Output of a DFT surrogate for possibly hypothetical materials:

crystal  symmetry  method  surface energy [J/m²]
tetragonal BaLi₂Se₄Si(101) surface  I4̄2m  ML-r2SCAN+rVV10  0.58
monoclinic FNbO₇Ta₂(111̄) surface  Cm  ML-r2SCAN+rVV10  1.02
monoclinic Bi₈Lu₂O₁₅(010) surface  Cc  ML-PBEsol  0.48
triclinic O₆V₂Zn(11̄0) surface  P1̄  ML-r2SCAN  0.52